Machine-learning estimates, not calculations

Within estimated r²SCAN+rVV10, Pn-3m SiC2N4(100) on I4/mmm Ba3In2O6(001) is found to have a work of separation W_sep of 0.5 J/m^2.

Within estimated r²SCAN+rVV10, Sr-terminated SrHfO3 (010) (orthorhombic perovskite structure) covered by Pt (111) (remark: this method failed a lab check: a work of adhesion's change between two substrates) is found to have a work of separation W_sep of 1.2 J/m^2.

a tetragonal YSi2 (001)/Zn2SnO4 (001) [spinel (100)] stack was studied in estimated r²SCAN+rVV10 (remark: this method failed a lab check: work of separation), where its work of separation W_sep equals 1.8 J/m^2.

Within estimated r²SCAN+rVV10, a BaHCl (101)/CaAl4O7 (100) stack is found to have a work of separation W_sep of 0.6 J/m^2.

Fm-3m Au(110) on R32 Ni3Se2(01-12) was studied in estimated r²SCAN+rVV10, where its work of separation W_sep equals 1.2 J/m^2.

P63/mmc LiNbO2(0001) on R-3c AlF3(0001) was studied in estimated r²SCAN+rVV10, where its work of separation W_sep equals 0.7 J/m^2.

Within estimated r²SCAN+rVV10, a β-Co (100)/LaOS (111) stack (remark: this method failed a lab check: work of separation) is found to have a work of separation W_sep of 1.2 J/m^2.

an YB2 (10-11)/SrPd5 (0001) stack was studied in estimated r²SCAN+rVV10, where its work of separation W_sep equals 3.8 J/m^2.